Learned estimates of DFT results.

Crystal  Functional  Interface energy per unit area [J/m^2]
CoGa3 on In2AsP(001)  ML-DFT (r2SCAN)  0.75
GaSb(110) with a PdGa overlayer  ML-DFT (r2SCAN)  0.76
AlP(001) with a Ta<sub>3</sub>B<sub>4</sub> overlayer  ML-DFT (r2SCAN)  1.71
VNi3 on AlAs(110)  ML-DFT (r2SCAN)  1.01
Si(111) with a RuO<sub>2</sub> overlayer, with interfacial Sr  ML-DFT (r2SCAN)  -4.62
YAu on CdSe(000-1)  ML-DFT (r2SCAN)  -1.22
CdSe(0001) with a LaPd<sub>5</sub> overlayer  ML-DFT (r2SCAN)  -0.34
Si(001) with a HfRh overlayer, with interfacial Ge  ML-DFT (r2SCAN)  0.31
InP(001) with a Hf<sub>2</sub>Ni overlayer  ML-DFT (r2SCAN)  -0.59
6H-SiC(0001) with a NiP overlayer  ML-DFT (r2SCAN)  1.61
AlSb(001) with a Ti<sub>3</sub>Sb overlayer  ML-DFT (r2SCAN)  0.58
Cd<sub>2</sub>SeTe(001) with a GdSi overlayer  ML-DFT (r2SCAN)  -0.63
LaZn5 on β-Ga2O3(-201)  ML-DFT (r2SCAN)  -1.81
InGaP<sub>2</sub>(110) with a NbAl<sub>3</sub> overlayer  ML-DFT (r2SCAN)  1.14
PdSn4 on CdTe(110)  ML-DFT (r2SCAN)  0.50
6H-SiC(0001) with a ScPd<sub>2</sub>Ga overlayer  ML-DFT (r2SCAN)  1.45
BP(001) with a Pt<sub>7</sub>Cu overlayer  ML-DFT (r2SCAN)  0.23
CdTe(110) with a TiC overlayer  ML-DFT (r2SCAN)  0.90
Sb on AlN(000-1)  ML-DFT (r2SCAN)  1.94
β-Ga<sub>2</sub>O<sub>3</sub>(-201) with a ScCu overlayer  ML-DFT (r2SCAN)  -5.06
AlGaN<sub>2</sub>(000-1) with a ScRh<sub>3</sub> overlayer  ML-DFT (r2SCAN)  0.87
GaN(000-1) with an YGa<sub>2</sub> overlayer  ML-DFT (r2SCAN)  1.04
ZnO(0001) with a Ti<sub>3</sub>Pd<sub>5</sub> overlayer  ML-DFT (r2SCAN)  -1.52
In<sub>2</sub>AsP(001) with a Tl overlayer  ML-DFT (r2SCAN)  0.58